ML-HSE predicts that BiPO4 (#14) has a refractive index n of 1.99.